Estimates for ideal, clean interfaces

compound	method	remark	work of separation [J/m²]
Au(001)–MoO3(100) (molybdite structure) interface	ML-estimated r2SCAN+rVV10	this method failed a lab check: a work of adhesion's change between two substrates	0.5